* δ-NbN(100) on top of chalcopyrite CaGeN2(001): ML-r²SCAN+rVV10 (remark: this method failed a lab check) work of separation 2.19 J m-2
* interface of AlAs with Cd0.0625Mg0.9375S0.8125Se0.1875, (001) orientation, at the in-plane lattice constant of InP: ML-HSE06 + SOC (remark: this method failed a lab check) conduction band offset ΔEc (positive if lower in the first layer) 0.18 eV
* gadolinium oxycarbonate (Cmcm, orthorhombic), (312)-oriented surface: ML-r²SCAN+rVV10 surface formation energy 0.95 J m-2
* CaBe19CdN14 (Fmmm), neutral N vacancy, N-rich: ML-r²SCAN+D4 formation enthalpy 4.50 eV
* CaTbCuTeSe2 (Cmcm), Tb vacancy, in the growth that favours it most: ML-r²SCAN+rVV10 with HSE06 band edges (remark: further charges may be stable) defect formation energy at mid-gap 1.50 eV
* Cl4Fr2Se2W (P2/m, monoclinic): ML-r²SCAN+U+rVV10 hole effective mass mp* 1.98 m₀
* Te3Ta2Hf4WO20 (Cm): ML-r²SCAN+U B0 111 GPa
* Ca4CsGe2Li3Se8 (P-1, triclinic): ML-r²SCAN and r²SCAN+rVV10 static dielectric constant κ 13.4
* 1L-HfS2/Mg(10-10): ML-r²SCAN+rVV10 unrelaxed work of separation W_sep 0.83 J m-2
* amorphous Ni97La3 oxide: ML-r²SCAN with HSE06's shift (remark: a learned potential made the glass; this method failed a lab check) predicted band gap energy by the Tauc method 3.84 eV
* cobalt bismuth selenide Co3Bi2Se2 (C2/m, monoclinic): ML-r²SCAN+rVV10 predicted band gap 0.00 eV
* interface of PbZrO3 with K0.5Na0.5NbO3, (001) orientation, at the in-plane lattice constant of SrTiO3: an ML model of a dielectric-dependent hybrid + SOC (remark: this method failed a lab check) valence band offset ΔEv (positive if lower in the second layer) 0.98 eV